Estimated by a model fitted to DFT

When Tl(0001) on Ta2B(101) (CuAl2 structure) is calculated with ML-r2SCAN+rVV10 (remark: this method has passed no lab check, and failed one on pairs that react), the work of separation is 2.11 J/m². When P6322 Ni3N(11-21) on I4/mmm Y2BiO2(101) is calculated with ML-r2SCAN+rVV10, the work of separation is 1.64 J/m².